Calculated results with some random noise added

monoclinic HfO2 (P21/c), W on Hf's site by approximate HSE06 (remark: some electrons of W_Hf(-3) may be the host's own) => -1/-3 thermodynamic level (from VBM) 5.12 eV
α-Al2O3 (R-3c), C_Al-Ca_Al pair by approximate HSE06 (remark: C_Al–Ca_Al(-4) has rearranged away from the named sites; the host may rearrange around C_Al–Ca_Al(-4); C_Al–Ca_Al(-4) may not be converged) => transition level for -3/-4 relative to the VBM 7.18 eV
4H-SiC (P63mc), Ga on Si's site next to Sc on Si's site by approximate HSE06 => pair binding energy at total charge 0 0.44 eV
hexagonal GaN, S on the N site paired with a F_i interstitial by approximate HSE06 (remark: the host may rearrange around S_N–F_i(+2); F_i can rearrange into a lower defect) => binding energy at E_F = the valence band's top 0.27 eV
crystalline InGaZnO4, with Ga and Zn ordered in rows, Ga substituting for Zn directly beside W occupying one In site by approximate HSE06 => binding energy (positive if they attract) (Ga_Zn(+1) + W_In(+2) → Ga_Zn–W_In(+3)) -0.49 eV